Learned estimates of DFT results for known or invented materials (not simulated directly)

formula & space group & case & method & remark & result \\
\hline
P63mc MgTe(10-10) on C2/m HgCdO2(010) & - & - & ML-r2SCAN+rVV10 & this method failed a lab check & work of separation W_sep 1.07 J/m² \\
Be4Zn3SnGe4Se4S6 & P2_1/c, No. 14 & temperature: 300 & ML-r²SCAN & - & average lattice thermal conductivity κ_L at 300 K without isotope scattering (Boltzmann transport equation, r2SCAN) 4.0 W m-1 K-1 \\
SrSi(PO4)N & Cc, No. 9 & - & ML-r2SCAN+rVV10 & - & formation energy from the elements -2.69 eV atom⁻¹ \\
VRh6Al5 & Cmmm, No. 65 & - & ML-r²SCAN & - & incompressibility 216 GPa \\